Machine-learning estimates, not calculations

surrogate r²SCAN+rVV10 run on cubic HfMo2 (111) deposited on cubic MgSe (100) (remark: this method failed a lab check: work of separation) finished: work of separation = 1.82 J/m²
surrogate r²SCAN+rVV10 run on P4/mbm Nb3Si2(110) on P-62m Pd2Si(10-10) finished: work of separation = 3.98 J/m²